Machine-learning estimates, not calculations

formula & space group & system & functional & result \\
\hline
InP & - & Ga-Ca pair (GaP–CaIn) & ML-DFT-HSE06 & association energy for $\mathrm{Ca_{In}}^{1-}$ + $\mathrm{Ga_{P}}^{4+}$ → ($\mathrm{Ca_{In}}$-$\mathrm{Ga_{P}}$)$^{3+}$ (energy released on pairing) 1.58 eV \\
ZnGaInO$_4$ & P2/m & Ga-I pair ($\mathrm{Ga_{i}}$–$\mathrm{I_{O}}$), alloy with ordered site occupancy & estimated DFT-HSE06 & association energy for neutral pair from neutral constituents (energy released on pairing) -0.3 eV \\